Estimates, from a fitted model

Columns: ML-estimated thermal conductivity [W m⁻¹ K⁻¹]; ML-estimated heat of formation [eV atom⁻¹]; ML-estimated bulk modulus B [gigapascals]; ML-estimated Debye temperature [kelvin]
GdNiSb 2.5 -1.0 91 300
Ni4ErB3O10 4.2 -2.2 171 580
Hf5As3Te (space group P63/mcm) 5.1 -1.0 133 260
K3EuP2 1.5 -0.77 21.9 210
Ni3Pr4Zr3 3.5 -0.27 62 200
DyAg3Cl6 0.34 -1.4 28.4 140
K3B20 43 -0.15 131 870
TmGe2HO6 3.1 -2.4 107 430